Estimates for ideal, clean interfaces

P-3m1 Sc2C(0001) on Pm-3m ErMg(111) | ML-predicted r²SCAN+rVV10 | ideal work of separation: 2.15 J/m²
Pnnm FeAs2(010) on P-4m2 AlInP2(112) [zincblende (110)] | ML-predicted r²SCAN+rVV10 | ideal work of separation: 0.86 J/m²
I4/mcm Hf2Ge(112) on P-6m2 InSe(0001) | ML-predicted r²SCAN+rVV10 (remark: this method failed a lab check: work of separation) | ideal work of separation: 1.76 J/m²
Fm-3m GeTe(111) on R-3 NiTiO3(0001) | ML-predicted r²SCAN+rVV10 | ideal work of separation: 1.11 J/m²
Fm-3m Cu(111) on Fdd2 Ag2O3(110) | ML-predicted r²SCAN+rVV10 (remark: this method failed a lab check: work of separation) | ideal work of separation: 3.54 J/m²
cubic Bi2Ru2O7(100) covered by cubic MgAg(100) | ML-predicted r²SCAN+rVV10 | ideal work of separation: 3.24 J/m²
cubic Mo3Ga(110) covered by cubic Al(100) | ML-predicted r²SCAN+rVV10 | ideal work of separation: 4.53 J/m²
4H SiC(11-20) covered by cubic SrHg(111) | ML-predicted r²SCAN+rVV10 (remark: this method failed a lab check: work of separation) | ideal work of separation: 1.83 J/m²
trigonal BaSb2O6(10-12) covered by orthorhombic Pd7Se4(100) | ML-predicted r²SCAN+rVV10 (remark: this method failed a lab check: work of separation) | ideal work of separation: 1 J/m²
orthorhombic NdGaO3(110) covered by rhombohedral B13C2(0001) | ML-predicted r²SCAN+rVV10 (remark: this method failed a lab check: work of separation) | ideal work of separation: 3.38 J/m²
R-3 CrBr3(0001) on F-43m CdSe(110) | ML-predicted r²SCAN+rVV10 | ideal work of separation: 0.2 J/m²
rhombohedral Ba3Nb2O8(0001) covered by trigonal Ti6O(10-10) | ML-predicted r²SCAN+rVV10 (remark: this method failed a lab check: work of separation) | ideal work of separation: 1.47 J/m²